Estimates for ideal, clean interfaces

Calculations on PtTe2 (0001)/PdTe2 (0001) with surrogate r2SCAN+rVV10 yield a work of separation per unit area of 0.68 J/m². Calculations on Y5Ge3 (10-10)/TiRe (110) with surrogate r2SCAN+rVV10 yield a work of separation per unit area of 3.73 J/m². Calculations on Na2Te (110)/t-HfO2 (100) with surrogate r2SCAN+rVV10 yield a work of separation per unit area of 1.05 J/m². Calculations on As2Te3 (100)/OsAl2 (001) with surrogate r2SCAN+rVV10 yield a work of separation per unit area of 0.81 J/m². With surrogate r2SCAN+rVV10, we obtain for NdCd (100)/ZrPtGe (100) a work of separation per unit area of 3.7 J/m². Calculations on Zr3AlN (010)/Pd3S (001) with surrogate r2SCAN+rVV10 yield a work of separation per unit area of 4.38 J/m². Calculations on the LaGaO3 (120)–AgMg (110) interface with surrogate r2SCAN+rVV10 (remark: this method failed a lab check: a work of adhesion's change between two substrates) yield an interface separation energy of 1.27 J/m². Calculations on Ti (0001)/BaSe (100) with surrogate r2SCAN+rVV10 (remark: this method failed a lab check: work of separation) yield a work of separation per unit area of 1.22 J/m². With surrogate r2SCAN+rVV10, we obtain for TiAl3 (001)/BaMg2P2 (10-11) (remark: this method failed a lab check: work of separation) a work of separation per unit area of 1.12 J/m². With surrogate r2SCAN+rVV10, we obtain for the YF3 (010)–K (110) interface (remark: this method failed a lab check: a work of adhesion's change between two substrates) an interface separation energy of 0.4 J/m². Calculations on Ti2O (10-10)/ZrSiO4 (110) with surrogate r2SCAN+rVV10 (remark: this method failed a lab check: work of separation) yield a work of separation per unit area of 2.66 J/m². Calculations on Ti5Si4 (001)/HgCdO2 (100) with surrogate r2SCAN+rVV10 (remark: this method failed a lab check: work of separation) yield a work of separation per unit area of 3.77 J/m². With surrogate r2SCAN+rVV10, we obtain for BiOCl (001)/Sr2NI (10-11) a work of separation per unit area of 0.33 J/m². Calculations on WB (001)/ErMg (110) with surrogate r2SCAN+rVV10 yield a work of separation per unit area of 3.43 J/m². With surrogate r2SCAN+rVV10, we obtain for Fe3Al (100)/ZrSi2 (010) a work of separation per unit area of 4.49 J/m². With surrogate r2SCAN+rVV10, we obtain for hexagonal La (0001)/CaMg2Bi2 (10-11) (remark: this method failed a lab check: work of separation) a work of separation per unit area of 1.2 J/m². Calculations on CdTe (111)B/Li2Te (111) with surrogate r2SCAN+rVV10 yield a work of separation per unit area of 0.68 J/m². With surrogate r2SCAN+rVV10, we obtain for GaSb (110)/cubic SrZrO3 (100) a work of separation per unit area of 0.63 J/m². Calculations on Zr2InN (10-10)/Ag2F (01-11) with surrogate r2SCAN+rVV10 yield a work of separation per unit area of 2.09 J/m². Calculations on Im-3m Mo(100) on P63/mcm Mn5Ge3(10-10) with surrogate r2SCAN+rVV10 yield a work of separation per unit area of 3.6 J/m². With surrogate r2SCAN+rVV10, we obtain for R-3c GaF3(10-14) on F-43m AlSb(110) a work of separation per unit area of 1.14 J/m². Calculations on Cu3TaSe4 (100)/Ba2ZrS4 (001) with surrogate r2SCAN+rVV10 yield a work of separation per unit area of 0.74 J/m². With surrogate r2SCAN+rVV10, we obtain for MoP (0001)/Ni (111) a work of separation per unit area of 4.99 J/m². Calculations on P63/mmc Tm(0001) on C2/c Y2GeO5(20-1) with surrogate r2SCAN+rVV10 (remark: this method failed a lab check: work of separation) yield a work of separation per unit area of 2.41 J/m². With surrogate r2SCAN+rVV10, we obtain for BaPdS2 (010)/WSe2 (0001) a work of separation per unit area of 0.41 J/m². With surrogate r2SCAN+rVV10, we obtain for monoclinic MoTe2 (001)/KAuO2 (001) (remark: this method failed a lab check: work of separation) a work of separation per unit area of 0.26 J/m². With surrogate r2SCAN+rVV10, we obtain for ScSe (100)/FeRh (110) a work of separation per unit area of 1.77 J/m². Calculations on PtSe2 (0001)/RuSb2 (110) with surrogate r2SCAN+rVV10 (remark: this method failed a lab check: work of separation) yield a work of separation per unit area of 0.43 J/m². With surrogate r2SCAN+rVV10, we obtain for Pt2Si3 (10-10)/TiO2 (112) (I41/amd) (remark: this method failed a lab check: work of separation) a work of separation per unit area of 1.11 J/m². With surrogate r2SCAN+rVV10, we obtain for ZnCr2O4 (100)/SnF4 (001) a work of separation per unit area of 1.58 J/m². With surrogate r2SCAN+rVV10, we obtain for Ba2NF (10-14)/SrAs (10-10) a work of separation per unit area of 0.97 J/m². With surrogate r2SCAN+rVV10, we obtain for Ccce AuSn4(110) on R-3m NaHoS2(0001) (remark: this method failed a lab check: work of separation) a work of separation per unit area of 0.63 J/m².